* Mn₃O₄(OH)₂ (space group C2/m): ML-r2SCAN+U shear modulus 62 GPa
* PrSmFe2S3O2 (space group P63): ML-r2SCAN and r2SCAN+rVV10 static dielectric constant 17.6
* V₂Te₃ (space group C2/m): ML-DFT-HSE06 predicted band gap 0.00 eV
* orthorhombic Rh₂O₃(010) covered by antiperovskite K₃OI(100): ML-r2SCAN+rVV10 with HSE06 band edges valence offset (film less substrate) -0.29 eV
* Pd(001) on top of Li₂CO₃(001) (zabuyelite structure): ML-r2SCAN+rVV10 with HSE06 band edges electron barrier 4.31 eV
* Ca3NP2 (space group P-62m): ML-DFT-r2SCAN predicted band gap 0.61 eV
* rhombohedral Al₄C₃(0001) covered by rhombohedral PdCoO₂(0001): ML-r2SCAN+rVV10 with HSE06 band edges (remark: this method failed a lab check) electron barrier 0.70 eV
* In₀.₈₁₂₅Ga₀.₁₈₇₅As/AlAs₀.₉₃₇₅Sb₀.₀₆₂₅ interface, pseudomorphic on GaAs(001): ML-HSE06 + SOC (remark: this method failed a lab check) electron barrier from the first layer into the second 0.68 eV